Machine-learning estimates, not calculations

α-Al2O3 (space group R-3c), La on Al's site next to interstitial Cl by estimated HSE06 (remark: shallow levels aren't counted) → charge-state transition level (2+/+) referenced to the VBM 0.59 eV
wurtzite ZnO (space group P63mc), Re on Zn's site next to a vacancy of Zn by ML-HSE06 → pair binding energy (positive = bound) for (Re(Zn)-v(Zn))^0 from Re(Zn)^2+ + v(Zn)^2- 2.17 eV
cubic diindium trioxide, S dopant on an O site neighboring a F interstitial by surrogate HSE06 (remark: shallow levels aren't counted) → charge-state transition level (5+/3+) referenced to the VBM 1.01 eV
zinc-blende ZnSe, P dopant on a Zn site neighboring a Ni interstitial by surrogate HSE06 (remark: shallow levels aren't counted) → charge-state transition level (0/-) referenced to the VBM 1.73 eV
2H-tungsten(IV) sulfide (space group P63/mmc), B dopant on a W site neighboring a Fe dopant on a W site by ML-estimated HSE06 → pair binding energy (positive = bound) for (B(W)-Fe(W))^2- from B(W)^2- + Fe(W)^0 0.09 eV
rutile tin(IV) oxide (space group P42/mnm), Zr dopant on a Sn site neighboring a missing Sn atom by ML-HSE06 → pair binding energy (positive = bound) for (Zr(Sn)-v(Sn))^0 from Zr(Sn)^0 + v(Sn)^0 1.12 eV
molybdenite (moly disulfide) (space group P63/mmc), Ge dopant on a Mo site neighboring a N dopant on a S site by estimated HSE06 → pair binding energy (positive = bound) for neutral pair from neutral constituents 0.1 eV
fluorite-type calcium difluoride (space group Fm-3m), diffusion of the Si(Ca)-v(Ca) complex, doubly negative by ML-predicted r²SCAN → migration barrier 1.7 eV